Output of a DFT surrogate for possibly hypothetical materials (not first-principles results).

Task: estimate the ML-hybrid DFT (HSE06) result for the (010) surface of monoclinic Ag40PbSi7O32 (Cm) (from the bulk band edges).
Answer: valence band maximum below the vacuum level 6.08 eV

Task: estimate the ML-r2SCAN+rVV10 result for trigonal AlPd3Te4 (P-3m1).
Answer: predicted energy band gap 0.00 eV

Q: What does ML-r2SCAN, from the Fermi surface give for tetragonal Zr12Sc3WN6 (P4mm)?
A: The mean free-carrier plasma frequency ω_pl is 2.97 eV.

Q: What does ML-r2SCAN+rVV10, quasi-harmonic to first order give for trigonal Al2GeS (P31m)?
A: The α_V/3 at 300 K (r2SCAN) is 6.2 ×10⁻⁶ K⁻¹.

Q: What does ML-r2SCAN+rVV10 with HSE06 band edges give for the point defect H_i in triclinic HfGe7Te5Mo7Se35 (P-1) (in the growth that favours it most) (remark: further charges may be stable)?
A: The defect formation energy with E_F halfway between the VBM and CBM is 1.17 eV.

Q: What does an ML model of a dielectric-dependent hybrid + spin-orbit coupling give for the interface of BaxPb1−xSnO3 (x = 0.5) with BiScO3 (substrate: KTaO3(001)) (remark: this method failed a lab check)?
A: The valence-band edge of Ba0.5Pb0.5SnO3 above that of BiScO3 is -0.70 eV.

Task: estimate the ML-r2SCAN+rVV10 with HSE06 band edges result for the hexagonal BeO(10-10)/rhombohedral LaCuO2(01-12) interface.
Answer: valence-band edge of BeO above that of LaCuO2 -2.26 eV

Task: estimate the ML-hybrid DFT (HSE06) result for rhombohedral BaAl2O(RhO3)2 (R32) (remark: without LO-TO splitting).
Answer: ω_max(Γ) 901 cm-1

Task: estimate the ML-r2SCAN on a learned potential's paths result for C diffusing interstitially in tetragonal RbAgC2 (P4/mmm) (path: the easiest).
Answer: diffusion energy barrier 0.69 eV

Q: What does ML-DFT (r2SCAN) give for MnFe3O4 (P-1)?
A: The effective hole mass is 9.0 mₑ.

Task: estimate the ML-DFT (r2SCAN) result for Zr2PdRhAu2 (Fmmm).
Answer: enthalpy of formation -0.71 eV per atom

Q: What does ML-r2SCAN with HSE06's shift give for amorphous B0.67Al0.33O1.5 (remark: a learned potential made the glass; this method failed a lab check)?
A: The predicted E_Tauc is 7.14 eV.